crystal & symmetry & theory & result \\
\hline
gold(100)/BiCuS2(001) & - & ML-r²SCAN+rVV10 & interfacial dipole 0.29 eV \\
MgV2SiGe3Se12 & C2 & ML-r²SCAN+U & energy width of the spin-wave spectrum 23.2 meV \\
Ca2FeF7 (calcium iron fluoride) & Pnma & ML-r²SCAN & electron polaron mass 14.0 m0 \\
IClO4F6 & P-1 & ML-r²SCAN+rVV10 & vib. free energy (50 K) 69.8 meV/atom \\